{"formula": "monolayer HfSe2 on Au(111)", "xc": "ML-r²SCAN+rVV10", "unrelaxed work of separation [J/m²]": 0.58}
{"formula": "single-layer tin monosulfide in contact with zirconium silicon telluride", "xc": "ML-r²SCAN+rVV10", "unrelaxed work of separation [J/m²]": 0.33}
{"formula": "single-layer platinum diselenide in contact with tantalum carbide (100)", "xc": "ML-r²SCAN+rVV10", "unrelaxed work of separation [J/m²]": 1.10}
{"formula": "single-layer gallium selenide in contact with tin (100)", "xc": "ML-r²SCAN+rVV10", "unrelaxed work of separation [J/m²]": 0.32}